{"compound": "YIn2AlS6", "space_group": "C2/c, No. 15", "system": "absolute temperature 300 K", "method": "ML-r2SCAN+rVV10", "isotopically pure lattice thermal conductivity [W/mK]": 1.47}
{"compound": "KGaSb4", "space_group": "Pnma, No. 62", "method": "ML-DFT (r2SCAN)", "mean κ_lat at 300 K with no phonon–isotope scattering (r2SCAN phonon BTE) [W/mK]": 1.57}